Sr3Ag3Sn4Ge2IrAu2 (P3m1); ML-DFT-r2SCAN; ε2^inter(2 eV): 11.9
BaCaYb₆Pd₂ (Pm3̄m, no. 221); ML-DFT-r2SCAN; ε2^inter(2 eV): 12.5
Y₃Cu₂O₇ (I4/mmm, no. 139); ML-DFT-r2SCAN; ε2^inter(2 eV): 1.49
TaNbNi (Fmmm, no. 69); ML-DFT-r2SCAN; ε2^inter(2 eV): 26.6
Sr₆Ni₂Bi₂₀Pt₁₁ (Pmm2, no. 25); ML-r²SCAN+rVV10; ε2^inter(2 eV): 18.3
La₂GaSn (Cmcm, no. 63); ML-r²SCAN+rVV10; ε2^inter(2 eV): 17.3
Sc₄TiN₄ (R3̄m, no. 166); ML-DFT-r2SCAN; ε2^inter(2 eV): 5.53
SrMgSi4 (I-4m2); ML-DFT-r2SCAN; ε2^inter(2 eV): 17.5
PtNi₂ (I4/mmm, no. 139); ML-DFT-r2SCAN; ε2^inter(2 eV): 20.1
Co₂Pt₆Ge₃ (P6̄2m, no. 189); ML-DFT-r2SCAN; ε2^inter(2 eV): 23.2
Ni₈In₂S (P4/mmm, no. 123); ML-DFT-r2SCAN; ε2^inter(2 eV): 17.5
Nb₄NiGa (Cmmm, no. 65); ML-DFT-r2SCAN; ε2^inter(2 eV): 25.3
SrCoIrSn₂ (I4̄m2, no. 119); ML-DFT-r2SCAN; ε2^inter(2 eV): 14.1
Ca14Zr5In14Sn22 (I4/mmm); ML-DFT-r2SCAN; ε2^inter(2 eV): 24.5
Mg₃Si₄ (Immm, no. 71); ML-DFT-r2SCAN; ε2^inter(2 eV): 11.2
Cu2ScS3 (C2/m); ML-DFT-r2SCAN; ε2^inter(2 eV): 2.32
Y3PtAu2Ga3 (P-62m); ML-DFT-r2SCAN; ε2^inter(2 eV): 20.4
Sr2Pt7AlAs3 (I-4m2); ML-DFT-r2SCAN; ε2^inter(2 eV): 20.0
PrNd₃ (I4/mmm, no. 139); ML-DFT-r2SCAN; ε2^inter(2 eV): 19.9
CuPd₃Pt₄ (I4/mmm, no. 139); ML-DFT-r2SCAN; ε2^inter(2 eV): 19.7
BaLaMnO4 (I4mm); ML-r²SCAN+U; ε2^inter(2 eV): 1.10
HfZrCu2Ge4 (P4mm); ML-DFT-r2SCAN; ε2^inter(2 eV): 23.9
ScHf₄B₆ (Cmmm, no. 65); ML-DFT-r2SCAN; ε2^inter(2 eV): 13.4
Y₂InIr₇ (P4̄m2, no. 115); ML-DFT-r2SCAN; ε2^inter(2 eV): 28.9
DyZn₂In (Fm3̄m, no. 225); ML-DFT-r2SCAN; ε2^inter(2 eV): 31.3
Mg₄Al₃Au (P4/mmm, no. 123); ML-DFT-r2SCAN; ε2^inter(2 eV): 14.2
Ru₂I₃Br₃ (Pm, no. 6); ML-r²SCAN+rVV10; ε2^inter(2 eV): 5.72
Y₂RhSn₃Ge₄ (P4̄m2, no. 115); ML-DFT-r2SCAN; ε2^inter(2 eV): 26.4
SbOsPO (P4/nmm); ML-DFT-r2SCAN; ε2^inter(2 eV): 13.5
TiZn5Au2 (I4/mmm); ML-DFT-r2SCAN; ε2^inter(2 eV): 27.8
TmVMo (Imma, no. 74); ML-DFT-r2SCAN; ε2^inter(2 eV): 29.9
Sr₂LaAu₆ (P3̄, no. 147); ML-DFT-r2SCAN; ε2^inter(2 eV): 11.5